Estimates, from a fitted model

Columns: ML-estimated lattice parameter a [Å]; ML-estimated volume per atom [Å^3]; ML-estimated linear thermal expansion coefficient [10⁻⁶ K⁻¹]; ML-estimated modulus of compression [GPa]
SnSeP [P4/nmm] | 5.006 24.0 14 34
GdPd2Si2 [I4/mmm] | 4.124 16.97 12 130
BiLi3Pb7C3O16 [P63mc] | 9.23 15.08 20 42
Rb2AuRh [Fm-3m] | 6.77 34.0 31 21
K2CeN2 [P-3m1] | 4.178 20.3 18 52
Eu0.2Ca0.8Sn5 [P6/mmm] | 6.276 27.1 18 47
EuMnSi [P6/mmm] | 4.243 21.7 16 52
CsMg0.7Zn0.3Sb [P63/mmc] | 5.141 36.3 24 20
CeFeSbSe [P4/nmm] | 4.177 23.3 15 65
EuCoSbO [P4/nmm] | 4.026 19.19 16 64
AgGe2P3 [F-43m] | 6.36 20.4 7.8 80
BrGdS [P4/nmm] | 4.995 27.0 16 38
KNiI3 [P63/mmc] | 7.55 34.0 31 16
La3CN [Pm-3m] | 4.768 22.6 9 80
Nd5Re21B4 [P6/mmm] | 6.75 16.02 6.3 230
N4H10Zn [I41md] | 7.94 8.63 20 21
Sm2Ni1.93Cd0.7Mg0.3 [P4/mbm] | 8.18 21.1 14 69
Ce2Ni2F [P63/mmc] | 4.484 18.85 15 72
AgBGd [P-62m] | 6.50 17.59 11 90
KGdO2 [R-3m] | 3.533 16.68 14 79
Sb7Mo3O13I [F-43c] | 11.56 17.21 12 42
YbFe4P12 [Im-3] | 7.95 13.78 8 150
CaPtN [P42/mmc] | 3.819 16.38 12 120
NaLi3GeTe4 [I41/a] | 9.00 28.0 24 20
CuLuO2 [R-3m] | 3.425 14.55 3.4 140
Dy2Ga6Si4Pt [R-3m] | 4.134 19.17 11 90
PNSb [F-43m] | 6.92 18.50 10 48
YMn2Al20 [Fd-3m] | 13.11 16.42 16 90
Ca3BaPtO6 [R-3c] | 9.36 13.98 13 110
Ta2Sn0.13P0.87C [P63/mmc] | 3.232 13.48 7.2 260
BaNiBi [P63/mmc] | 4.635 29.5 17 45
ScAl0.02Ru0.98 [Pm-3m] | 3.231 16.36 10 150